At the ML-r2SCAN+rVV10 with HSE06 band edges level, Ni3Sn4(100) [C2/m] on InN(10-10) [P6_3mc] (remark: this method failed a lab check) shows an n-SBH of -0.64 eV.
According to ML-r2SCAN+rVV10 with HSE06 band edges, Pm-3m TmAu(110) on I-42d AgGaTe2(110) (remark: this method failed a lab check; 4f levels left out) has an n-SBH of 0.29 eV.
At the ML-r2SCAN+rVV10 with HSE06 band edges level, NdGa2(10-12) [P6/mmm] on CsPbBr3(110) [Pm-3m], coincidence cell 3 (remark: this method failed a lab check; 4f levels left out) shows an n-SBH of 0.17 eV.
According to ML-DFT (r2SCAN), the (010) face of CsSbOF2 (space group Pbcm, no. 57) has an ionization potential (IP) of 5.19 eV.
According to ML-rev-vdW-DF2, Cs2LiAl4In2As7 (space group P-1) has a predicted electronic band gap of 1.02 eV.
At the ML-r2SCAN+rVV10 level, W-Zr-In-Mg-O glass (cation ratio W:Zr:In:Mg = 45:27:24:4) (remark: a learned potential made the glass) shows a ΔEf of -2.54 eV per atom.
According to ML-DFT (r2SCAN), Mo4Zn2C3 (space group P-6m2, no. 187) has a modulus of elasticity in shear of 130 GPa.
According to ML-DFT (r2SCAN), Si-Ca-Sr-Mg-O glass (cation ratio Si:Ca:Sr:Mg = 50:29:11:10) (remark: a learned potential made the glass) has a total dielectric constant (electronic + ionic) of 8.4.
According to ML-DFT (r2SCAN), Gd3Be4InSeS3 (space group Cmcm, no. 63) has a predicted electronic band gap of 0.00 eV.
According to ML-r2SCAN+rVV10 with HSE06 band edges, Pb(111) on Li3PO4(110) has an n-SBH of 4.71 eV.
At the ML-hybrid DFT (HSE06) level, the point defect V_Sn in SrSn2O3 (space group Pnma, no. 62) (remark: further charges may be stable) shows an E(0/−) - E_VBM of 0.43 eV.
According to ML-r2SCAN+rVV10, Cs2MgGeTe4 (space group C2) has a predicted electronic band gap of 1.34 eV.
At the ML-DFT (r2SCAN) level, Li8HfO6 (space group P6_3cm, no. 185) shows an average electron effective mass of 0.86 m_0.
According to ML-DFT (r2SCAN), CaPbZn2F8 (space group I-4, no. 82) has an average electron effective mass of 1.20 m_0.
According to ML-DFT (r2SCAN), Gd9BeGa15B4O43 (space group Pmn2_1, no. 31) has an isotope-pure κph at T = 300 K, averaged over directions (BTE, r2SCAN) of 3.8 W/m·K.
According to ML-DFT (r2SCAN), Nb2Ir2InSb (space group I-42d) has an E_form of -0.59 eV per atom.
At the ML-DFT (r2SCAN) level, a Nb3Y gate electrode on Al2O3, interfacial oxygen 2 nm⁻² (remark: a learned potential made the glass; this method failed a lab check) shows an EWF of 3.49 eV.
According to ML-DFT (r2SCAN), the (212) face of AuAl5Si4 (space group Pmm2, no. 25) has a surface formation energy of 0.97 J m-2.
At the ML-r2SCAN+rVV10 with HSE06 band edges level, a ZrTe2 contact to 1L α-In2Se3 (octahedral In down) (remark: this method failed a lab check) shows an n-SBH of -0.11 eV.
According to ML-DFT (r2SCAN), the (011) face of HfTiGa8 (space group Pmma, no. 51) has a surface formation energy of 1.04 J m-2.
At the ML-r2SCAN+rVV10 level, monolayer SnO on Ir(100) shows an unrelaxed separation energy per unit area of 2.82 J m-2.
At the ML-r2SCAN+rVV10 level, Al-Sr-Mg-O glass (cation ratio Al:Sr:Mg = 72:24:4) (remark: a learned potential made the glass) shows a gravimetric density of 3.40 g cm⁻³.
According to ML-DFT (PBEsol), ScInN (space group P4_2/m, no. 84) has a modulus of elasticity in shear of 42.9 GPa.
At the ML-DFT (r2SCAN) level, amorphous Sc38Al37Ta15Si10 oxide (remark: a learned potential made the glass) shows a predicted electronic band gap taking tail states into account of 4.04 eV.